Surrogate-model predictions

[ML-HSE06] theta-Al2O3, P_Al substitutional defect paired with a single Sn atom replacing Al at nearest-neighbour distance: binding energy of the complex formed via P_Al(0) + Sn_Al(+1) → P_Al–Sn_Al(+1) = 0.55 eV
[estimated HSE06] ferroelectric orthorhombic HfO2, Sc on the Hf sublattice adjacent to substitutional I on the O site: complex binding energy for total charge +4 = 1.69 eV